Properties predicted by machine learning (not simulated directly)

| formula | symmetry | theory | estimated band gap [eV] |
|---|---|---|---|
| Gd2VCu3S2O12 | P-1 | ML-DFT (r2SCAN) | 0.70 |
| indium tantalum oxide (In2TaO3) | P2 | ML-DFT (r2SCAN) | 0.00 |
| V2CuPd3O12 | I-42m | ML-DFT-PBEsol | 0.00 |
| Ca-Nb-V-Ir compound CaNbVIr2 | I-4m2 | ML-DFT (r2SCAN) | 0.00 |